BaPt2S3 [P4_12_12], substitutional O impurity at the S site (OS), in the growth that favours it most
functional: ML-r²SCAN with HSE06 band edges
remark: further charges may be stable
E_f(q = -1, EF = E_VBM): 3.47 eV

GaGd3O6 [Cmc2_1], vacancy on the Gd sublattice (VGd), in the growth that favours it most
functional: ML-r²SCAN with HSE06 band edges
remark: further charges may be stable
E_f(q = -1, EF = E_VBM): 6.75 eV

YPS [Fd-3m], Si-on-Y antisite (SiY), in the growth that favours it most
functional: ML-r²SCAN with HSE06 band edges
remark: further charges may be stable
E_f(q = -1, EF = E_VBM): 8.54 eV

O3Sr2Zn [Pnma], H at an interstitial site (H_{i}), in the growth that favours it most
functional: ML-r²SCAN with HSE06 band edges
remark: further charges may be stable
E_f(q = -1, EF = E_VBM): 5.34 eV

Ca4As2O9 [P-3c1], interstitial H, in the growth that favours it most
functional: ML-r²SCAN with HSE06 band edges
remark: further charges may be stable
E_f(q = -1, EF = E_VBM): 5.38 eV

CuFSeSr [P4/nmm], Cu-on-Sr antisite (CuSr), in the growth that favours it most
functional: ML-r²SCAN with HSE06 band edges
remark: further charges may be stable
E_f(q = -1, EF = E_VBM): 2.18 eV

LiRbS3Zr [P2_1/m], vacancy on the Li sublattice (VLi), in the growth that favours it most
functional: ML-r²SCAN+rVV10 with HSE06 band edges
remark: further charges may be stable
E_f(q = -1, EF = E_VBM): 1.73 eV

elemental nitrogen [Fd-3m], H at an interstitial site (H_{i}), in the growth that favours it most
functional: ML-r²SCAN with HSE06 band edges
remark: further charges may be stable
E_f(q = -1, EF = E_VBM): 8.20 eV

La2Zr2O7 [Fd-3m], Pt on O's site, in the growth that favours it most
functional: ML-r²SCAN with HSE06 band edges
remark: further charges may be stable
E_f(q = -1, EF = E_VBM): 6.61 eV

MgMn3Cd7Te11 [P42/mcm], Te on Cd's site, in the growth that favours it most
functional: ML-r²SCAN+rVV10 with HSE06 band edges
remark: further charges may be stable
E_f(q = -1, EF = E_VBM): 2.67 eV

B2BaSe6 [Cmce], substitutional Cl impurity at the Se site (ClSe), in the growth that favours it most
functional: ML-r²SCAN with HSE06 band edges
remark: further charges may be stable
E_f(q = -1, EF = E_VBM): 2.65 eV

CaGa2Ge2O8 [P2_1/c], vacancy on the Ca sublattice (VCa), in the growth that favours it most
functional: ML-r²SCAN with HSE06 band edges
remark: further charges may be stable
E_f(q = -1, EF = E_VBM): 6.79 eV

Ag2Ga2O3Se [C2], substitutional F impurity at the Se site (FSe), in the growth that favours it most
functional: ML-r²SCAN+rVV10 with HSE06 band edges
remark: further charges may be stable
E_f(q = -1, EF = E_VBM): 2.98 eV

MgCdS2 [Pc], Cr on Mg's site, in the growth that favours it most
functional: ML-r²SCAN+rVV10 with HSE06 band edges
remark: further charges may be stable
E_f(q = -1, EF = E_VBM): 3.94 eV

elemental phosphorus [Cmce], H at an interstitial site (H_{i}), in the growth that favours it most
functional: ML-r²SCAN+rVV10 with HSE06 band edges
remark: further charges may be stable
E_f(q = -1, EF = E_VBM): 1.94 eV

BaCaMgP2 [Cmc21], interstitial H, in the growth that favours it most
functional: ML-r²SCAN+rVV10 with HSE06 band edges
remark: further charges may be stable
E_f(q = -1, EF = E_VBM): 2.34 eV

CdTe [F-43m], Li on Cd's site, in the growth that favours it most
functional: ML-r²SCAN+rVV10 with HSE06 band edges
remark: further charges may be stable
E_f(q = -1, EF = E_VBM): 1.00 eV

N3Sr2Ta [C2/c], H at an interstitial site (H_{i}), in the growth that favours it most
functional: ML-r²SCAN with HSE06 band edges
remark: further charges may be stable
E_f(q = -1, EF = E_VBM): 3.36 eV

uranous oxide [I4_1/a], H at an interstitial site (H_{i}), in the growth that favours it most
functional: ML-r²SCAN with HSE06 band edges
remark: further charges may be stable
E_f(q = -1, EF = E_VBM): 3.90 eV

Se4Te2W3 [P-6m2], substitutional Nb impurity at the W site (NbW), in the growth that favours it most
functional: ML-r²SCAN+rVV10 with HSE06 band edges
remark: further charges may be stable
E_f(q = -1, EF = E_VBM): 0.23 eV

N8P6Sr [Imm2], vacancy on the P sublattice (VP), in the growth that favours it most
functional: ML-r²SCAN with HSE06 band edges
remark: further charges may be stable
E_f(q = -1, EF = E_VBM): 8.16 eV

Cu2S2SeSi [Imm2], substitutional F impurity at the Se site (FSe), in the growth that favours it most
functional: ML-r²SCAN with HSE06 band edges
remark: further charges may be stable
E_f(q = -1, EF = E_VBM): 2.82 eV

Ba3In2P4 [C2/c], substitutional O impurity at the P site (OP), in the growth that favours it most
functional: ML-r²SCAN+rVV10 with HSE06 band edges
remark: further charges may be stable
E_f(q = -1, EF = E_VBM): 2.77 eV

ordered InSb0.25P0.75 [P-43m], Sb-on-In antisite (SbIn), in the growth that favours it most
functional: ML-r²SCAN+rVV10 with HSE06 band edges
remark: further charges may be stable
E_f(q = -1, EF = E_VBM): 2.90 eV